Estimates, from a fitted model

Table. ML-estimated φ [electronvolts].
Fe3MnP is 4.3
Cs2SeBr6 is 5.1
Mg0.33Si1.67N2 is 4.8
CsSi2Os2 is 1.5
ScCl2.98Br0.02 is 5.2
Pt0.4Pd0.6 is 5.5
Al3TmC3 is 3.1
Eu0.92Sr0.08C10 is 3.9
Al7S8 is 5.3
Ge2C is 4.9
Ga2SiBaSe6 is 4.8
SnS1.96O0.04 is 4.8
La0.38Sr0.62B6 is 2.6
PbBi1.75Sn0.25Te4 (No. 166) is 5.1
Ga0.6Si0.4 is 4.4
ZrCoO2 is 3.9
CdBrCl is 5.3
Be2HfB4C5 is 4.4
TlBr2Cl is 5.6
PbFe2I5Cl is 4.6
Sr0.1Al1.9O3 (No. 167) is 5.0
Sr3B2N4 is 3.1
SnH5CN2Cl3 is 5.0
CoBrO is 5.4
Sr3Si2 is 2.6
Mn0.6Cd0.4Te is 4.6
Mn2La is 2.8